Surrogate-model predictions

## bulk 2H-WSe2, Sb occupying one W site directly beside Ti substituting for W
ML-estimated HSE06 results
remark: shallow levels aren't counted
thermodynamic -2/-3 level above the valence band: 1.12 eV

## zinc-blende SiGe, vacant Ge site as a nearest neighbour of one N atom in place of a host Ge atom, an ordered alloy
ML-estimated HSE06 results
remark: shallow levels aren't counted
energy of the +1/0 transition above the valence band top: 0.04 eV

## wurtzite GaN, single Zr atom replacing Ga in the first coordination shell of an interstitial Co atom
ML-HSE06 results
remark: shallow levels aren't counted
thermodynamic +3/+2 level above the valence band: 0.79 eV

## rhombohedral LaAlO3, Ca_La substitution next to Cu on the La site
surrogate HSE06 results
remark: shallow levels aren't counted
transition level for +1/0 relative to the VBM: 0.42 eV

## diamond cubic Si (space group Fd-3m), nearest-neighbor pair of a Li atom at an interstitial site and interstitial Co
estimated HSE06 results
remark: shallow levels aren't counted
ε(+1/0) above the valence band maximum: 1 eV

## anatase TiO2 (space group I41/amd), Ag at a Ti site paired with a N atom at an interstitial site
estimated HSE06 results
remark: shallow levels aren't counted
transition level above valence band (+2/0): 1.9 eV

## zinc-blende CdTe, C on Te's site next to interstitial H
ML-predicted HSE06 results
remark: shallow levels aren't counted
+1/-1 thermodynamic level (from VBM): 0.21 eV

## diamond, extra Mn atom between lattice sites directly beside the N_C substitutional defect
ML-estimated HSE06 results
remark: shallow levels aren't counted
+1/0 level, VBM-referenced: 3.23 eV